Task: estimate the ML-r2SCAN+rVV10 result for LiCuSe2 in P2_1/c (300 K).
Answer: isotopically pure lattice thermal conductivity 1.63 W/(m K)